According to ML-r2SCAN, Hf2Ti3F4 in P-3m1, No. 164 has an imaginary dielectric function ε_2 (interband only) at 1.25 eV of 11. At the ML-r2SCAN+rVV10 level, La3PTe2 in Immm, No. 71 shows an imaginary dielectric function ε_2 (interband only) at 1.25 eV of 2.2.